ML estimates for known or invented materials (not calculations)

Ba2Si2Sn3O12 (Cc), Si on O's site by ML-DD-RSH-CAM (remark: further charges may be stable) => (+/0) level relative to the valence band maximum 4.65 eV